{"formula": "Al(110) on a Cu₃TaSe₄(110) substrate, lattice match 2", "xc": "ML-r2SCAN+rVV10 with HSE06 band edges", "remark": "this method failed a lab check", "electron Schottky barrier [eV]": 1.0}
{"formula": "ScNi₂(111) on an As₂Se₃(010) substrate", "xc": "ML-r2SCAN+rVV10 with HSE06 band edges", "remark": "this method failed a lab check", "electron Schottky barrier [eV]": 1.2}
{"formula": "Au(111) on an YNbO₄(221̄) substrate", "xc": "ML-r2SCAN+rVV10 with HSE06 band edges", "remark": "this method failed a lab check", "electron Schottky barrier [eV]": 1.9}
{"formula": "NbP(001) on a Li₃PO₄(100) substrate", "xc": "ML-r2SCAN+rVV10 with HSE06 band edges", "remark": "this method failed a lab check", "electron Schottky barrier [eV]": 2.5}